Machine-learning estimates, not calculations

formula & method & W$_{sep}$ [J/m2] \\
\hline
rutile RuO$_2$(110)/tetragonal CuMnAs(100) stack & estimated r2SCAN+rVV10 & 2.62 \\